Compound & Space group & Method & Splitting between the lowest and second-lowest conduction bands [eV] \\
\hline
monoclinic KBiNO₃Cl₃ & P2₁/c, No. 14 & ML-r²SCAN & 0.00 \\
LaNd2MnCl5O4 & Cc & ML-r²SCAN & 0.21 \\
orthorhombic Nb₆CaKBr₁₈Cl & Cmcm, No. 63 & ML-r²SCAN+rVV10 & 0.00 \\
orthorhombic AlRbH₂ & Cmcm, No. 63 & ML-r²SCAN & 0.73 \\
triclinic AlAuTe₂ & P1, No. 1 & ML-r²SCAN+rVV10 & 0.56 \\
rhombohedral SiS (silicon monosulfide) & R-3m, No. 166 & ML-r²SCAN+rVV10 & 0.95 \\
Sr3As4P2W3O24 & C2/c & ML-r²SCAN & 0.00 \\
tetragonal MoOF₄ (molybdenum oxide tetrafluoride) & I4, No. 79 & ML-r²SCAN+rVV10 & 0.17 \\
BaNiO2 & Cmcm & ML-r²SCAN+U & 0.11 \\
cubic antiperovskite lithium oxychloride & - & ML-r²SCAN & 1.37 \\
tetragonal Ni₂Ba₂As₂O & I4/mmm, No. 139 & ML-r²SCAN+rVV10 & 1.02 \\
tetragonal BiInNi₂Hf₂ & I-42d, No. 122 & ML-r²SCAN & 0.01 \\